| crystal | space group | case | theory | remark | result |
|---|---|---|---|---|---|
| InGaAs2(001)/Nb3Os interface | - | - | ML-r2SCAN | - | interfacial energy per unit area (γ_int) 0.65 J m⁻² |
| TlFeBr3 | Pnma | - | ML-r²SCAN+U+rVV10 and HSE06 | - | static dielectric constant 12.8 |
| AlTaO4 | Pbcn | migration of the Al vacancy, ion charge: 3, path: the easiest | ML-r²SCAN on a learned potential's paths | - | activation energy for migration 1.88 eV |
| orthorhombic NiSi(011)/trigonal PtSe2(0001) | - | - | ML-r²SCAN+rVV10 | this method failed a lab check | ideal work of separation 0.98 J m⁻² |
| monolayer InSe/Ti(10-11) interface | - | - | ML-r²SCAN+rVV10 with HSE06 band edges | this method failed a lab check | n-SBH 0.91 eV |
| Ca4Dy2Cu8Se8S3 | R-3m | at 300 K | ML-r2SCAN | - | lattice contribution to thermal conductivity in the isotopically pure limit 0.93 W/(m·K) |
| Si0.25Ge0.75/Al0.125Ga0.875As on Ge(110) | - | - | ML-HSE06 with spin–orbit coupling | this method failed a lab check | valence band step from Al0.125Ga0.875As to Si0.25Ge0.75 0.50 eV |
| cubic RbI(100)/tetragonal Si3Ge(110) [diamond structure (100)] | - | - | ML-r²SCAN+rVV10 with HSE06 band edges | - | valence band step from Si3Ge to RbI -2.20 eV |
| melt-quenched amorphous Al0.7Sr0.19Si0.11O1.46 | - | - | ML-r²SCAN+rVV10 | a learned potential made the glass | mass density ρ_m 3.25 g cm⁻³ |
| Ta2Fe3CoBeSi | R3m | - | ML-r2SCAN | - | formation energy from the elements -0.23 eV/atom |
| La8GaHgTe6 | C2/m | - | ML-r2SCAN | - | formation energy from the elements -1.57 eV/atom |
| cubic FeSi(110)/trigonal SrMg2N2(10-11) | - | - | ML-r²SCAN+rVV10 with HSE06 band edges | - | valence band step from SrMg2N2 to FeSi 0.57 eV |
| Mn2ZnS | Cmcm | - | ML-r2SCAN | - | ω_p 2.67 eV |
| Zn(0001)–CaF2(111) interface | - | - | ML-r²SCAN+rVV10 with HSE06 band edges | - | n-SBH 3.68 eV |
| H8Ru2SeS3N6O16 | P21 | - | ML-HSE06 | - | predicted bandgap 3.40 eV |
| AlNb/a-Al2O3, with 4.5 interfacial O atoms per nm² | - | - | ML-r2SCAN | a learned potential made the glass; this method failed a lab check | effective work function of the metal on the dielectric 4.06 eV |
| crystalline OsPt/a-HfO2 | - | - | ML-r2SCAN | a learned potential made the glass | unrelaxed work of separation 1.60 J m⁻² |
| trigonal CaMg2Sb2(0001)/orthorhombic BaPdS2(110) | - | - | ML-r²SCAN+rVV10 with HSE06 band edges | - | valence band step from BaPdS2 to CaMg2Sb2 1.13 eV |
| TlGdTe2 | R-3m | calculated at 300 K | ML-r²SCAN+rVV10 | - | lattice contribution to thermal conductivity in the isotopically pure limit 1.28 W/(m·K) |
| SrTaS3(100) | Pnma | - | ML-PBEsol | - | work function Φ 4.33 eV |
| junction between InAs and In0.1875Al0.8125As0.5625Sb0.4375, strained to In0.25Ga0.75As (001) | - | - | ML-HSE06 with spin–orbit coupling | this method failed a lab check | valence band step from In0.1875Al0.8125As0.5625Sb0.4375 to InAs 0.04 eV |
| LaNiY3O7(110) | Cmme | from the bulk band edges | ML-r²SCAN+U | - | ionization potential (IP) 4.12 eV |
| SrTh3N4(01-15) | R-3m | - | ML-r2SCAN | - | work function Φ 2.44 eV |
| AgInO2 | R-3m | interstitial In (In_{i}) | ML-HSE06 | further charges may be stable | ε(1+/0) − E_v 1.50 eV |